Neural-network predictions (not first-principles results).

ML-r2SCAN meta-GGA gives CsNi10Cu3 [Amm2] an intrinsic resistivity at 300 K of 13 μΩ cm.
ML-r2SCAN meta-GGA gives SmPtSi [#187] an intrinsic resistivity at 300 K of 34 μΩ cm.
ML-r2SCAN meta-GGA gives Ta2MgY [#216] an intrinsic resistivity at 300 K of 58 μΩ cm.
ML-r2SCAN meta-GGA gives InTi4N3 [#194] an intrinsic resistivity at 300 K of 54 μΩ cm.